Estimates, from a fitted model

For each compound: ML-estimated Debye temperature θ_D [K]; ML-estimated bulk modulus [gigapascals]; ML-estimated point of fusion [K]
CrSiCo6, 514 198 1500
Cs₉Nd₃CdBr₂₀, 122 14.0 980
NdZn₃B, 345 91 1300
TaGeS2, 274 85 1400
hexagonal LaRh₃Pb₂ (P6/mmm), 271 119 1600
Ho₀.₁₅Sc₀.₈₅MnSi, 459 113 1700
SrCu₂As₁.₈Sb₀.₂, 238 64 1300
DyNi2Sn2, 258 103 1600
Ca2YRuO6, 503 144 2100
Cs₂Cd₃Se₄, 148 22.7 1200
Y₆I₁₃, 145 21.8 1100
Cu₂H₂Pd, 296 112 880
Al3Si2Ni4, 480 161 1500
Nb₀.₃B₂Mo₀.₇, 743 282 2800
Zr₃As, 269 119 2000
orthorhombic Te₂GaCl (Pmma), 172 24.8 740
Ti6GaNiC4, 651 185 2200
BaDyAgWSe₅, 194 46.3 1500
ZnSb₂, 233 44.8 810
Mo₅P₀.₅B₂.₅, 517 293 2400
orthorhombic LuO₂Ru (Pnma), 336 173 2000
cubic Si₁.₄₃Fe₁.₅₇ (Fd3̄m), 687 187 1700
Ba5Cr3GeN6, 275 67 1500
Eu2Pt2O7, 367 197 1900
Y₂CoSbO₆, 465 165 1900
Sn₀.₉₂Ge₀.₀₈As, 230 60 790
LaP3I12, 110 10.4 500
KCdBi, 144 22.0 800
La0.14Y0.86MnSi, 384 91 1700
Mo4Ga20.5S0.5, 266 86 950
LuBiRh, 191 110 1600
C₆H₁₁OSi, 266 7.6 290